Mo(110) on top of CaF2(111) (fluorite structure) by ML-r2SCAN+rVV10 with HSE06 band edges => electron injection barrier 3.23 eV
CuZn(110) on top of WO3(010) (monoclinic tungsten trioxide structure) by ML-r2SCAN+rVV10 with HSE06 band edges => electron injection barrier 0.02 eV
Cu(001) on top of La2O3(0001) (A-type sesquioxide structure) by ML-r2SCAN+rVV10 with HSE06 band edges => electron injection barrier 2.04 eV
TiAl(101) on top of C(001) (diamond structure) by ML-r2SCAN+rVV10 with HSE06 band edges => electron injection barrier 4.12 eV
V(110) on top of BeO(11−20) (wurtzite structure) by ML-r2SCAN+rVV10 with HSE06 band edges => electron injection barrier 4.69 eV
Cd(0001) on top of LaScO3(001) (orthorhombic perovskite structure) by ML-r2SCAN+rVV10 with HSE06 band edges => electron injection barrier 2.39 eV
Cd(0001) on CaSnO3(001) (orthorhombic perovskite structure) by ML-r2SCAN+rVV10 with HSE06 band edges => electron injection barrier 0.65 eV
AgMg(110) on top of SrO(001) (rock salt structure) by ML-r2SCAN+rVV10 with HSE06 band edges => electron injection barrier 1.88 eV